Estimates, from a fitted model

# ML-estimated melting temperature T_m [K]; ML-estimated incompressibility [GPa]; ML-estimated formation energy [eV/atom]; ML-estimated Debye temperature [K]
Li14Ge5Cd3O20 is 1500 79 -2.14 485
EuBr3 (europium(III) bromide) is 880 23.8 -2.03 149
Sc2Fe3Cl9O30 is 600 29.9 -0.68 302
GaSc2SbN4 is 1700 139 -1.07 500
Sm3O4 is 2600 142 -3.78 364